Predictions of a model fitted to DFT for known or invented materials.

According to ML-r2SCAN, non-crystalline Ge24As41Se35 (remark: a learned potential made the glass) has a static dielectric constant of 13.

According to ML-r2SCAN, non-crystalline 60.3HfO2·25.4SiO2·5.8Ta2O5·8.5ZrO2 (remark: a learned potential made the glass) has a static dielectric constant of 14.

According to ML-r2SCAN, non-crystalline Ge41Si30Se29 (remark: a learned potential made the glass) has a static dielectric constant of 16.

At the ML-r2SCAN level, non-crystalline 59.2TiO2·18.3Al2O3·22.5SiO2 (remark: a learned potential made the glass) shows a static dielectric constant of 14.

According to ML-r2SCAN, non-crystalline (TiO2)0.8(HfO2)0.14(GeO2)0.06 (remark: a learned potential made the glass) has a static dielectric constant of 27.

At the ML-r2SCAN level, non-crystalline 35.1Y2O3·60.8ZrO2·4.1HfO2 (remark: a learned potential made the glass) shows a static dielectric constant of 21.

According to ML-r2SCAN, amorphous Si93W7 oxynitride with 39% N (remark: a learned potential made the glass) has a static dielectric constant of 6.2.

At the ML-r2SCAN level, amorphous Sb71In29 oxide (remark: a learned potential made the glass) shows a static dielectric constant of 15.

According to ML-r2SCAN, non-crystalline 61SiO2·20.3BaO·7B2O3·11.8GeO2 (remark: a learned potential made the glass) has a static dielectric constant of 6.4.

At the ML-r2SCAN level, amorphous Hf81Te9Al10 oxide (remark: a learned potential made the glass) shows a static dielectric constant of 18.

At the ML-r2SCAN level, amorphous Si82Sr18 oxynitride with 30% N (remark: a learned potential made the glass) shows a static dielectric constant of 7.2.

According to ML-r2SCAN, non-crystalline Al0.39Ge0.34Hf0.27O1.14N0.443 (remark: a learned potential made the glass) has a static dielectric constant of 13.

According to ML-r2SCAN, non-crystalline Ge35P19Se46 (remark: a learned potential made the glass) has a static dielectric constant of 14.

At the ML-r2SCAN level, non-crystalline 61.3In2O3·33.9SnO2·4.8TeO2 (remark: a learned potential made the glass) shows a static dielectric constant of 16.

At the ML-r2SCAN level, non-crystalline Zr13Ge24Te63 (remark: a learned potential made the glass) shows a static dielectric constant of 25.

According to ML-r2SCAN, non-crystalline 69SiO2·21CaO·10GeO2 (remark: a learned potential made the glass) has a static dielectric constant of 6.0.

According to ML-r2SCAN, non-crystalline 46In2O3·36.5SnO2·17.5ZrO2 (remark: a learned potential made the glass) has a static dielectric constant of 17.

According to ML-r2SCAN, amorphous Zr69Li21Ti10 oxide (remark: a learned potential made the glass) has a static dielectric constant of 22.

At the ML-r2SCAN level, non-crystalline 32.5In2O3·42.4ZnO·21.2SiO2·4SnO2 (remark: a learned potential made the glass) shows a static dielectric constant of 13.

According to ML-r2SCAN, non-crystalline Ti29Te47S24 (remark: a learned potential made the glass) has a static dielectric constant of 26.

At the ML-r2SCAN level, non-crystalline 31.6In2O3·53.9SnO2·14.5SiO2 (remark: a learned potential made the glass) shows a static dielectric constant of 14.

At the ML-r2SCAN level, non-crystalline 24.8La2O3·38.3TiO2·17Sc2O3·19.9ZrO2 (remark: a learned potential made the glass) shows a static dielectric constant of 24.

At the ML-r2SCAN level, non-crystalline 42.9Al2O3·37.1SrO·20SiO2 (remark: a learned potential made the glass) shows a static dielectric constant of 9.

At the ML-r2SCAN level, non-crystalline 58HfO2·42BaO (remark: a learned potential made the glass) shows a static dielectric constant of 16.